formula & space group & method & elastic constant (C33) [GPa] \\
\hline
rhombohedral Cl10 Rb1 Re3 & R3m & ML-r²SCAN+rVV10 & 29 \\
Mg14AgSn & P4/mmm & ML-DFT (r2SCAN) & 61 \\
HfC8 & I4/mmm & ML-DFT (r2SCAN) & 384 \\
tetragonal Ag3 Ca4 Mg1 & P4/mmm & ML-DFT (r2SCAN) & 46 \\
Sr2ZnAl7 & P-4m2 & ML-DFT (r2SCAN) & 120 \\
rhombohedral Be4 Fe5 Ru2 Si6 Ta3 & R$\bar{3}$m & ML-DFT (r2SCAN) & 411 \\
orthorhombic O12 P3 Ta1 Ti1 & Cmc2$_1$ & ML-DFT (r2SCAN) & 131 \\
triclinic C$_{12}$H$_{20}$F$_8$As$_2$Ni$_3$O$_2$ & P$\bar{1}$ & ML-r²SCAN+rVV10 & 30 \\
monoclinic As2 Ge1 K4 S2 & Pm & ML-r²SCAN+rVV10 & 39 \\
monoclinic Cr2 Ge1 Mn1 O8 & C2/m & ML-r²SCAN+U & 489 \\
orthorhombic Au2 Mg5 Zn1 & Pbam & ML-DFT (r2SCAN) & 96 \\
tetragonal Hf1 Rh5 Y4 & P4/mmm & ML-DFT (r2SCAN) & 178 \\
triclinic Ag1 Hg1 O8 S2 & P1 & ML-r²SCAN+U & 63 \\
orthorhombic Ga1 La1 Pt1 & Pnma & ML-DFT (r2SCAN) & 138 \\
C12H10Ta2O5Pb & Cc & ML-r²SCAN+rVV10 & 33 \\
CuMnAsO6 & P-31c & ML-r²SCAN+U & 229 \\
triclinic K1 Sb2 Se4 & P$\bar{1}$ & ML-DFT (r2SCAN) & 37 \\
rhombohedral F6 Re1 Sn2 & R$\bar{3}$ & ML-r²SCAN+rVV10 & 30 \\
monoclinic C$_8$H$_4$F$_2$CuO$_2$S$_4$ & C2/m & ML-r²SCAN+rVV10 & 30 \\
orthorhombic Ca2 In4 Sc1 & Immm & ML-DFT (r2SCAN) & 88 \\
hexagonal Ga1 Mn1 Ta1 & P$\bar{6}$2m & ML-DFT (r2SCAN) & 249 \\
YScInGaGe & Pmc21 & ML-DFT (r2SCAN) & 133 \\
Ba8Mn3NbAl16Cu12 & R3m & ML-DFT (r2SCAN) & 95 \\
rhombohedral Ge1 La2 Mo3 & R$\bar{3}$m & ML-DFT (r2SCAN) & 183 \\